Estimates from a network trained on simulations for known or invented materials (not simulated directly).

When β-In0.5Ga1.5O3/β-Al1.5In0.5O3 on β-Ga2O3(−201) is calculated with an ML model of a dielectric-dependent hybrid with spin–orbit coupling (remark: this method failed a lab check), the VBM of β-In0.5Ga1.5O3 relative to β-Al1.5In0.5O3 is 0.4 eV.
We ran an ML model of a dielectric-dependent hybrid with spin–orbit coupling on the β-In0.25Ga1.75O3–β-Al0.5In0.5GaO3 heterointerface, strained to β-Al0.5Ga1.5O3 (001) (remark: this method failed a lab check) and found that its VBM of β-In0.25Ga1.75O3 relative to β-Al0.5In0.5GaO3 is -0.2 eV.
When the β-Al1.25Ga0.75O3–β-Al0.75Ga1.25O3 heterointerface, strained to β-Al0.5In0.25Ga1.25O3 (−201) is calculated with an ML model of a dielectric-dependent hybrid with spin–orbit coupling (remark: this method failed a lab check), the VBM of β-Al1.25Ga0.75O3 relative to β-Al0.75Ga1.25O3 is -0.2 eV.
We ran an ML model of a dielectric-dependent hybrid with spin–orbit coupling on the β-Al0.75Ga1.25O3–β-AlGaO3 heterointerface, strained to β-Al1.25Ga0.75O3 (001) (remark: this method failed a lab check) and found that its VBM of β-Al0.75Ga1.25O3 relative to β-AlGaO3 is 0.0 eV.
When the SrZr0.5Ti0.5O3–SrZr0.5Hf0.5O3 heterointerface, strained to LaGaO3 (001) is calculated with an ML model of a dielectric-dependent hybrid with spin–orbit coupling (remark: this method failed a lab check), the VBM of SrZr0.5Ti0.5O3 relative to SrZr0.5Hf0.5O3 is 0.3 eV.
We ran an ML model of a dielectric-dependent hybrid with spin–orbit coupling on the SrHfO3–Sr0.5Pb0.5Zr0.5Ge0.5O3 heterointerface, strained to YLuO3 (001) (remark: this method failed a lab check) and found that its VBM of SrHfO3 relative to Sr0.5Pb0.5Zr0.5Ge0.5O3 is -1.1 eV.
When the β-Ga2O3–β-Al0.75In0.5Ga0.75O3 heterointerface, strained to β-Al0.25Ga1.75O3 (001) is calculated with an ML model of a dielectric-dependent hybrid with spin–orbit coupling (remark: this method failed a lab check), the VBM of β-Ga2O3 relative to β-Al0.75In0.5Ga0.75O3 is -0.2 eV.
We ran an ML model of a dielectric-dependent hybrid with spin–orbit coupling on the PbTiO3–K0.5Na0.5TaO3 heterointerface, strained to CaHfO3 (001) (remark: this method failed a lab check) and found that its VBM of PbTiO3 relative to K0.5Na0.5TaO3 is 1.2 eV.